Task: estimate the ML-r2SCAN+rVV10 result for SnO2-GeO2 glass (molar ratio 81:19) (remark: a learned potential made the glass).
Answer: elastic modulus 115 GPa